Surrogate-model predictions:

K2Ca2Be3Si4SnS16 (space group P-1)
functional: ML-hybrid DFT (HSE06)
formation energy: -1.11 eV per atom